Machine-learning estimates, not calculations

Calculations on an Ag(001)/V2C(111) stack with surrogate r²SCAN+rVV10 (remark: this method has passed no lab check, and failed one on pairs that react) yield a W_sep of 2.45 J m⁻².
Calculations on Pm-3m Ni3Ge(100) on Pm-3m YAg(100) with surrogate r²SCAN+rVV10 yield a W_sep of 4.36 J m⁻².
With surrogate r²SCAN+rVV10, we obtain for Ibam Ti6Ge5(010) on I4/m Zr5Te4(110) a W_sep of 1.49 J m⁻².
With surrogate r²SCAN+rVV10, we obtain for Cmcm V2B3(010) on F-43m GaSb(110) (remark: this method failed a lab check: work of separation) a W_sep of 2.8 J m⁻².
Calculations on Ti2GaC(0001) covered by TaGe2(10-10) with surrogate r²SCAN+rVV10 yield a W_sep of 4.04 J m⁻².
With surrogate r²SCAN+rVV10, we obtain for Pm-3m Sc3InN(110) on P-3m1 Co2AlSi2(01-11) a W_sep of 2.35 J m⁻².
Calculations on R-3m NaHoS2(0001) on R3m Sb2TeSe2(0001) with surrogate r²SCAN+rVV10 yield a W_sep of 0.3 J m⁻².
Calculations on P-31m SrSb2O6(10-12) on F-43m BN(110) with surrogate r²SCAN+rVV10 yield a W_sep of 1.37 J m⁻².
Calculations on Li(100) covered by Zr5Te4(110) with surrogate r²SCAN+rVV10 yield a W_sep of 1 J m⁻².
With surrogate r²SCAN+rVV10, we obtain for Cu2HgSiTe4(001) covered by YCuS2(100) a W_sep of 0.49 J m⁻².
With surrogate r²SCAN+rVV10, we obtain for TiAl(110) covered by Ru2Si(001) a W_sep of 4.12 J m⁻².
With surrogate r²SCAN+rVV10, we obtain for ScPdSb(110) covered by Zn(0001) (remark: this method failed a lab check: work of separation) a W_sep of 1.54 J m⁻².
Calculations on BaMg2Sb2(0001) covered by Cu2CdGeSe4(001) with surrogate r²SCAN+rVV10 yield a W_sep of 0.72 J m⁻².
Calculations on an Au(001)/MoC(10−10) stack with surrogate r²SCAN+rVV10 (remark: this method has passed no lab check, and failed one on pairs that react) yield a W_sep of 2.76 J m⁻².
Calculations on Pm-3m NbRh3(100) on Fm-3m Pd(100) with surrogate r²SCAN+rVV10 yield a W_sep of 5.93 J m⁻².
With surrogate r²SCAN+rVV10, we obtain for K2HgO2(110) covered by In(101) (remark: this method failed a lab check: work of separation) a W_sep of 0.63 J m⁻².